Predictions of a model fitted to DFT for possibly hypothetical materials:

compound; symmetry; case; theory; remark; result
Mo3Ga on Ga2AsP(110); -; -; ML-r2SCAN with HSE06 band edges; this method failed a lab check; Schottky barrier Φ_n 0.97 eV
monoclinic PbSn2O6; C2/m; Pb_Sn + Sn_Pb antisite pair, charge: 0; ML-DFT-r2SCAN; -; formation energy of a close antisite pair 0.49 eV